Estimates from a network trained on simulations for known or invented materials

formula & space group & theory & interband part of Im ε(ω) at a photon energy of 3 eV \\
\hline
Ti₅SiGeB₂ & P6₃/mmc, hexagonal & ML-DFT-r2SCAN & 14.6 \\
CrNi₄As₂P₂Pt & P312, trigonal & ML-r²SCAN+rVV10 & 13.6 \\
SnScSe₂ & P4/nmm, tetragonal & ML-DFT-r2SCAN & 10.8 \\
Y4AgLiO & Cmcm & ML-DFT-r2SCAN & 6.76 \\